Q: What does ML-r2SCAN+rVV10 give for indium germanate (111) (C2/m) with a gold(111) (Fm-3m) overlayer (remark: this method failed a lab check)?
A: The work of interfacial separation is 0.97 J/m2.

Task: estimate the ML-r2SCAN+rVV10 result for P-3m1 Ag2F(01-11) on F-43m ZnS(110) (remark: this method failed a lab check).
Answer: work of interfacial separation 0.93 J/m2

Q: What does ML-r2SCAN+rVV10 give for Cmcm ScGe(111) on Fm-3m BaSe(100) (remark: this method failed a lab check)?
A: The work of interfacial separation is 0.66 J/m2.

Q: What does ML-r2SCAN+rVV10 give for zinc sulfide (10-10) (P6<sub>3</sub>mc) with a strontium titanate (100) (Pm-3m) overlayer (remark: this method failed a lab check)?
A: The work of interfacial separation is 0.82 J/m2.

Q: What does ML-r2SCAN+rVV10 give for Ti<sub>3</sub>AlC(100) (Pm-3m) with a magnesium chloride (0001) (P-3m1) overlayer (remark: this method failed a lab check)?
A: The work of interfacial separation is 0.35 J/m2.

Task: estimate the ML-r2SCAN+rVV10 result for silver iodide (110) (F-43m) with a Sr<sub>3</sub>Ti<sub>2</sub>O<sub>7</sub>(001) (I4/mmm) overlayer (remark: this method failed a lab check).
Answer: work of interfacial separation 0.44 J/m2

Task: estimate the ML-r2SCAN+rVV10 result for cuprous oxide (110) (Pn-3m) with a calcium sulfide (100) (Fm-3m) overlayer (remark: this method failed a lab check).
Answer: work of interfacial separation 1.32 J/m2

Q: What does ML-r2SCAN+rVV10 give for titanium dioxide (100) (P4<sub>2</sub>/mnm) with a LaPd<sub>3</sub>(110) (Pm-3m) overlayer (remark: this method failed a lab check)?
A: The work of interfacial separation is 1.35 J/m2.

Task: estimate the ML-r2SCAN+rVV10 result for I41/amd Mg2NF(001) on Cmc21 ZrGeTe4(010) (remark: this method failed a lab check).
Answer: work of interfacial separation 0.33 J/m2

Task: estimate the ML-r2SCAN+rVV10 result for AlGaAs<sub>2</sub>(001) (P-4m2) [zincblende (100)] with a terbium monotelluride (100) (Fm-3m) overlayer (remark: this method failed a lab check).
Answer: work of interfacial separation 0.98 J/m2

Q: What does ML-r2SCAN+rVV10 give for R-3m KLaTe2(11-20) on Fm-3m CeO2(111) (remark: this method failed a lab check)?
A: The work of interfacial separation is 0.72 J/m2.

Q: What does ML-r2SCAN+rVV10 give for tantalum diarsenide (20-1) (C2/m) with a copper(100) (Fm-3m) overlayer (remark: this method failed a lab check)?
A: The work of interfacial separation is 2.49 J/m2.

Task: estimate the ML-r2SCAN+rVV10 result for I41/amd TaBO4(110) on R-3 ZnPtF6(01-12) (remark: this method failed a lab check).
Answer: work of interfacial separation 0.80 J/m2

Q: What does ML-r2SCAN+rVV10 give for dysprosium oxide (110) (Ia-3) with a NaHoS<sub>2</sub>(10-14) (R-3m) overlayer (remark: this method failed a lab check)?
A: The work of interfacial separation is 1.30 J/m2.

Q: What does ML-r2SCAN+rVV10 give for zinc metatitanate (10-14) (R-3) with a sodium(100) (Im-3m) overlayer (remark: this method failed a lab check)?
A: The work of interfacial separation is 0.88 J/m2.

Q: What does ML-r2SCAN+rVV10 give for lanthanum copper oxyselenide (102) (P4/nmm) with a magnesium(0001) (P6<sub>3</sub>/mmc) overlayer (remark: this method failed a lab check)?
A: The work of interfacial separation is 0.85 J/m2.

Task: estimate the ML-r2SCAN+rVV10 result for BaCu<sub>2</sub>Se<sub>2</sub>(100) (Pnma) with a zinc sulfide (110) (F-43m) overlayer, fit 2 (remark: this method failed a lab check).
Answer: work of interfacial separation 0.75 J/m2

Task: estimate the ML-r2SCAN+rVV10 result for R-3m PtTe(0001) on Fd-3m Ge(110), fit 3 (remark: this method failed a lab check).
Answer: work of interfacial separation 0.76 J/m2

Q: What does ML-r2SCAN+rVV10 give for zirconia(101) (P4<sub>2</sub>/nmc) with a rubidium chloride (100) (Fm-3m) overlayer (remark: this method failed a lab check)?
A: The work of interfacial separation is 0.38 J/m2.

Q: What does ML-r2SCAN+rVV10 give for thallium antimony telluride (10-11) (R-3m) with a LaMg<sub>2</sub>(111) (Fd-3m) overlayer (remark: this method failed a lab check)?
A: The work of interfacial separation is 1.94 J/m2.

Q: What does ML-r2SCAN+rVV10 give for P63/mmc MnAs(10-10) on P-4m2 AlGaAs2(001) [zincblende (100)] (remark: this method failed a lab check)?
A: The work of interfacial separation is 0.89 J/m2.

Task: estimate the ML-r2SCAN+rVV10 result for P4/mmm MnAl(101) on Pm-3m CoAl(110) (remark: this method failed a lab check).
Answer: work of interfacial separation 4.19 J/m2

Q: What does ML-r2SCAN+rVV10 give for Fddd TiGe2(010) on F-43m CdSe(110) (remark: this method failed a lab check)?
A: The work of interfacial separation is 0.90 J/m2.

Task: estimate the ML-r2SCAN+rVV10 result for Ti<sub>2</sub>AlC(0001) (P6<sub>3</sub>/mmc) with a chromium aluminum carbide (0001) (P6<sub>3</sub>/mmc) overlayer, fit 2 (remark: this method failed a lab check).
Answer: work of interfacial separation 5.44 J/m2

Q: What does ML-r2SCAN+rVV10 give for calcium magnesium nitride (10-11) (P-3m1) with a potassium magnesium fluoride (100) (Pm-3m) overlayer (remark: this method failed a lab check)?
A: The work of interfacial separation is 1.37 J/m2.

Q: What does ML-r2SCAN+rVV10 give for Bi<sub>2</sub>MoO<sub>6</sub>(100) (Pca2<sub>1</sub>) with a titanium monosilicide (001) (Pnma) overlayer (remark: this method failed a lab check)?
A: The work of interfacial separation is 1.98 J/m2.

Task: estimate the ML-r2SCAN+rVV10 result for copper(100) (Fm-3m) with an indium(I) iodide (111) (Cmcm) overlayer, fit 2 (remark: this method failed a lab check).
Answer: work of interfacial separation 1.17 J/m2

Q: What does ML-r2SCAN+rVV10 give for zirconium monosulfide (001) (P4/nmm) with a titanium disilicide (001) (Cmcm) overlayer (remark: this method failed a lab check)?
A: The work of interfacial separation is 1.14 J/m2.

Task: estimate the ML-r2SCAN+rVV10 result for strontium metatantalate (001) (Pnma) with a lanthanum yttrium oxide (100) (Pnma) overlayer (remark: this method failed a lab check).
Answer: work of interfacial separation 1.98 J/m2

Task: estimate the ML-r2SCAN+rVV10 result for Fm-3m KBr(100) on Pm-3m LaZn(111) (remark: this method failed a lab check).
Answer: work of interfacial separation 0.52 J/m2

Q: What does ML-r2SCAN+rVV10 give for tricalcium tungstate (001) (P2<sub>1</sub>/c) with a praseodymium oxychloride (001) (P4/nmm) overlayer (remark: this method failed a lab check)?
A: The work of interfacial separation is 0.83 J/m2.

Task: estimate the ML-r2SCAN+rVV10 result for BBO(11-20) (R3c) with a NiMnSb(111) (F-43m) overlayer (remark: this method failed a lab check).
Answer: work of interfacial separation 1.04 J/m2